Surrogate-model predictions

With ML-predicted r²SCAN+rVV10, we obtain for a film of CuMnAs (100) (P4/nmm) on SnO (001) (P4/nmm) (remark: this method failed a lab check: work of separation) an ideal work of separation of 0.76 J/m^2.
With ML-predicted r²SCAN+rVV10, we obtain for the Ca (001)–YPO₄ (100) (zircon type) interface (remark: this method failed a lab check: a work of adhesion's change between two substrates) an ideal work of separation of 0.97 J/m^2.
With ML-predicted r²SCAN+rVV10, we obtain for a film of Ta₆S (101̄) (C2/c) on CdS (110) (F4̄3m) (remark: this method failed a lab check: work of separation) an ideal work of separation of 1.76 J/m^2.
Calculations on a film of Li₃Sb (110) (Fm3̄m) on Ca₃PN (110) (Pm3̄m) with ML-predicted r²SCAN+rVV10 yield an ideal work of separation of 0.84 J/m^2.
Calculations on a film of Mg (101̄0) (P6₃/mmc) on HfGe₂ (010) (Cmcm) with ML-predicted r²SCAN+rVV10 yield an ideal work of separation of 1.93 J/m^2.
Calculations on a film of Y₅Ge₃ (101̄0) (P6₃/mcm) on Pb (111) (Fm3̄m) with ML-predicted r²SCAN+rVV10 yield an ideal work of separation of 1.89 J/m^2.
Calculations on P63/mmc Ho(10-10) on P63/m Nb3Te4(10-10) with ML-predicted r²SCAN+rVV10 yield an ideal work of separation of 2.35 J/m^2.
With ML-predicted r²SCAN+rVV10, we obtain for a film of Co (0001) (P6₃/mmc) on GeTe (110) (Fm3̄m) (remark: this method failed a lab check: work of separation) an ideal work of separation of 1.86 J/m^2.
With ML-predicted r²SCAN+rVV10, we obtain for the Bi (0001)–B-ended MgB₂ (0001) (aluminium diboride type) interface (remark: this method has passed no lab check, and failed one on pairs that react) an ideal work of separation of 1.38 J/m^2.
With ML-predicted r²SCAN+rVV10, we obtain for a film of AlInN₂ (010) (Pmc2₁) [wurtzite (10-10)] on SrTiN₂ (001) (P4/nmm) an ideal work of separation of 1.03 J/m^2.
With ML-predicted r²SCAN+rVV10, we obtain for a film of MgTe₂O₅ (010) (Pbcn) on CaMg₂Bi₂ (101̄1) (P3̄m1) an ideal work of separation of 0.77 J/m^2.
Calculations on a film of MgF₂ (100) (P4₂/mnm) on BaMg₂As₂ (0001) (P3̄m1) with ML-predicted r²SCAN+rVV10 yield an ideal work of separation of 0.56 J/m^2.
With ML-predicted r²SCAN+rVV10, we obtain for a film of HfO₂ (101̄) (P2₁/c) on MgCN₂ (011̄2) (R3̄m) an ideal work of separation of 1.49 J/m^2.
Calculations on a film of TiW (110) (Fd3̄m) [bcc (110)] on ScSi (010) (Cmcm) with ML-predicted r²SCAN+rVV10 yield an ideal work of separation of 2.86 J/m^2.
With ML-predicted r²SCAN+rVV10, we obtain for a film of CaO (100) (Fm3̄m) on Al₅C₃N (0001) (P6₃/mmc) an ideal work of separation of 0.81 J/m^2.
With ML-predicted r²SCAN+rVV10, we obtain for the Co (0001)–BaF₂ (111) (fluorite type) interface (remark: this method failed a lab check: a work of adhesion's change between two substrates) an ideal work of separation of 0.51 J/m^2.
Calculations on I4/mcm Zr2Ni(110) on P63/mmc Er(0001) with ML-predicted r²SCAN+rVV10 yield an ideal work of separation of 3.04 J/m^2.
Calculations on a film of PtSn₂ (111) (Fm3̄m) on Cu₃Sn (100) (Pmmn) with ML-predicted r²SCAN+rVV10 yield an ideal work of separation of 1.4 J/m^2.
With ML-predicted r²SCAN+rVV10, we obtain for a film of FePt (100) (P4/mmm) on PbTiO₃ (110) (Pm3̄m) (remark: this method failed a lab check: work of separation) an ideal work of separation of 1.75 J/m^2.
Calculations on P21/c Sr2B2O5(100) on R-3c InF3(01-12) with ML-predicted r²SCAN+rVV10 yield an ideal work of separation of 1.24 J/m^2.
With ML-predicted r²SCAN+rVV10, we obtain for a film of Co (0001) (P6₃/mmc) on In₂Ge₂O₇ (010) (C2/m) (remark: this method failed a lab check: work of separation) an ideal work of separation of 1.54 J/m^2.
Calculations on Fd-3m ScNi2(100) on P63/mmc Co(0001) with ML-predicted r²SCAN+rVV10 yield an ideal work of separation of 3.73 J/m^2.
Calculations on a film of Rh₂P (111) (Fm3̄m) on Ag₃PS₄ (010) (Pmn2₁) with ML-predicted r²SCAN+rVV10 (remark: this method failed a lab check: work of separation) yield an ideal work of separation of 1.35 J/m^2.
With ML-predicted r²SCAN+rVV10, we obtain for a film of Ni₃P (100) (I4̄) on Ge (100) (Fd3̄m) (remark: this method failed a lab check: work of separation) an ideal work of separation of 2.56 J/m^2.
Calculations on Pd(001) on Ti2N(111) (anti-rutile structure) with ML-predicted r²SCAN+rVV10 (remark: this method has passed no lab check, and failed one on pairs that react) yield an ideal work of separation of 4.03 J/m^2.
With ML-predicted r²SCAN+rVV10, we obtain for a film of Zr₅Si₃ (101̄0) (P6₃/mcm) on Ca (100) (Fm3̄m) an ideal work of separation of 1.8 J/m^2.
Calculations on a film of TiW (100) (Fd3̄m) [bcc (100)] on Ru (101̄0) (P6₃/mmc) with ML-predicted r²SCAN+rVV10 yield an ideal work of separation of 5.34 J/m^2.
With ML-predicted r²SCAN+rVV10, we obtain for a film of Co (110) (Fm3̄m) on W (110) (Pm3̄n) an ideal work of separation of 5 J/m^2.
With ML-predicted r²SCAN+rVV10, we obtain for a film of IrGe₄ (0001) (P3₁21) on AlB₂ (0001) (P6/mmm) an ideal work of separation of 2.72 J/m^2.
Calculations on a film of Co₂Si (001) (Pnma) on Ti₃Se₄ (101̄0) (P6₃/m) with ML-predicted r²SCAN+rVV10 yield an ideal work of separation of 2.45 J/m^2.
Calculations on a film of Li₂Se (111) (Fm3̄m) on CaAgAs (101̄0) (P6̄2m) with ML-predicted r²SCAN+rVV10 yield an ideal work of separation of 0.94 J/m^2.
Calculations on a film of SrN₂O₆ (110) (Pa3̄) on AlSb (110) (F4̄3m) with ML-predicted r²SCAN+rVV10 yield an ideal work of separation of 0.53 J/m^2.